ML estimates for known or invented materials (not simulated directly):

When a-Se₀.₅₂Ga₀.₂₉S₀.₁₄Te₀.₀₅ is calculated with ML-HSE06 (remark: a learned potential made the glass), the predicted band gap excluding tail states is 1.98 eV.
We ran ML-r2SCAN with HSE06 band edges on a Mo-on-Sc antisite defect (Mo_{Sc}) in Mo₂O₉Sc₂ [P1̄] (defect formation energy minimized over growth conditions) (remark: further charges may be stable) and found that its formation energy (EF = Eg/2) is -0.84 eV.
We ran ML-r2SCAN+rVV10 on the (210) surface of BaSn2S3 [Pm] and found that its IP is 4.30 eV.
We ran an ML model of a learned potential on amorphous Y51Mg37Si12 oxide and found that its ρ_mass is 4.24 g/cm^3.
When Cl₈Cs₂PbPu [P2/m] is calculated with ML-r2SCAN+rVV10, the predicted Eg is 0.82 eV.
When MnCr2N3 [C2221] is calculated with ML-PBEsol, the bulk resistivity at room temperature is 50 uOhm cm.
When BN₂Zr₃ [Cm] is calculated with ML-r2SCAN, the bulk resistivity at room temperature is 37.2 uOhm cm.
We ran ML-r2SCAN+rVV10 with HSE06 band edges on an orthorhombic Bi₂MoO₆(100)/tetragonal BaAu₂O₄(110) heterostructure and found that its ΔEv (film relative to the substrate) is -0.65 eV.
When NiTe₂V [P4/mmm] is calculated with ML-r2SCAN, the incompressibility is 47.2 GPa.
We ran ML-r2SCAN on CaNb2O6 [P21/c] and found that its r2SCAN-calculated ε_inf is 4.82.
We ran an ML model of a dielectric-dependent hybrid + spin-orbit coupling on the β-Al₀.₇₅Ga₁.₂₅O₃/β-AlGaO₃ interface on a (001) β-Al₁.₂₅In₀.₅Ga₀.₂₅O₃ substrate (remark: this method failed a lab check) and found that its ΔEv (first layer relative to the second layer) is 0.06 eV.
When Cr₃MnSe₈ [R3̄m] is calculated with ML-HSE06, the predicted Eg is 0.00 eV.